## CsSb$_4$O$_6$I (P6/mmm, #191)
ML-r2SCAN+rVV10 results
remark: without LO-TO splitting
maximum zone-center phonon frequency (no LO-TO splitting): 714 cm-1

## Rb$_2$Nb$_3$O$_5$Cl$_7$ (C2/c, #15)
ML-r2SCAN results
remark: without LO-TO splitting
maximum zone-center phonon frequency (no LO-TO splitting): 920 cm-1